## Te61S36As3 glass
ML-r2SCAN+rVV10 results
remark: a learned potential made the glass
formation energy per atom (E_form): 0.12 eV per atom